Properties predicted by machine learning for known or invented materials

Formula	Functional	Remark	Work of separation [J/m2]
CaTiO₃(100) covered by Pb(111)	ML-r²SCAN+rVV10	this method failed a lab check	0.48
Sc(0001) on HfC(110) (rock salt structure)	ML-r²SCAN+rVV10	this method failed a lab check	4.79
Li(110) on BeO(11−20) (wurtzite structure)	ML-r²SCAN+rVV10	this method failed a lab check	0.63
Ni(001) on PbWO4(001) (scheelite structure)	ML-r²SCAN+rVV10	this method failed a lab check	1.18